1. Mn2Pt5Ge [Pbam, No. 55]: ML-r2SCAN second-order elastic constant C66 83 GPa